Surrogate-model predictions

zinc-blende Si0.5Ge0.5 in F-43m, complex of a Mn-on-Si substitution and a Si vacancy defect (Mn_Si–Vac_Si), ordered alloy structure by ML-estimated HSE06 (remark: shallow levels aren't counted) → E(0/-) - E_VBM 0.4 eV
low quartz (silica), complex of a Ga-on-Si substitution and a Li-on-Si substitution (Ga_Si–Li_Si) by ML-estimated HSE06 (remark: shallow levels aren't counted) → E(0/-) - E_VBM 2.32 eV
monoclinic HfO2 in P21/c, N on O's site next to Re on Hf's site by surrogate HSE06 (remark: shallow levels aren't counted) → E(-/2-) - E_VBM 5.11 eV
monoclinic ZrO2 in P21/c, La on Zr's site next to interstitial Co by estimated HSE06 (remark: shallow levels aren't counted) → E(-/2-) - E_VBM 4.98 eV
h-boron nitride, complex of a F-on-N substitution and a F-on-N substitution (F_N–F_N) by estimated HSE06 (remark: shallow levels aren't counted) → E(4+/2+) - E_VBM 0.87 eV
diamond cubic silicon in Fd-3m, complex of interstitial Si and a vanadium interstitial by ML-estimated HSE06 (remark: shallow levels aren't counted) → E(0/-) - E_VBM 1.1 eV
2H-WSe2 in P63/mmc, Ga on W's site next to Re on W's site by estimated HSE06 (remark: shallow levels aren't counted) → E(0/-) - E_VBM 0.18 eV
α-aluminum oxide in R-3c, complex of a C-on-O substitution and a Nb-on-Al substitution (C_O–Nb_Al) by ML-predicted HSE06 (remark: shallow levels aren't counted) → E(0/-) - E_VBM 5.84 eV
MgO in Fm-3m, C on Mg's site next to Na on Mg's site by surrogate HSE06 (remark: shallow levels aren't counted) → E(-/2-) - E_VBM 5.95 eV
ZrSiO4 in I41/amd, Hf on Si's site next to Mo on Si's site by ML-predicted HSE06 (remark: shallow levels aren't counted) → E(2+/+) - E_VBM 3.03 eV
hexagonal lanthana in P-3m1, complex of a Se-on-O substitution and a Co interstitial (Se_O–Co_i) by ML-HSE06 (remark: shallow levels aren't counted) → E(5+/4+) - E_VBM 1.27 eV
beta-gallium(III) oxide in C2/m, complex of a C-on-Ga substitution and a W-on-Ga substitution (C_Ga–W_Ga) by ML-predicted HSE06 (remark: shallow levels aren't counted) → E(3+/2+) - E_VBM 2.26 eV